# ML estimates for real and hypothetical materials (not simulated directly)

ML-r2SCAN with HSE06 band edges gives HfMo2 on AlGaN2(000-1) (remark: this method failed a lab check) an electron barrier of 1.20 eV.